Approximate values from a learned model:

Calculations on Zr2Ga2ClSe in Imm2 with ML-DFT-r2SCAN yield a plasma energy of 3.23 eV.